1. La0.6Y0.4O0.91N0.39 gate dielectric on GaN: ML-r2SCAN with hybrid band edges (remark: a learned potential made the glass; this method failed a lab check) electron barrier height 0.63 eV
2. amorphous Si0.6Sc0.4O1.8 on GaN: ML-r2SCAN with hybrid band edges (remark: a learned potential made the glass; this method failed a lab check) electron barrier height 3.26 eV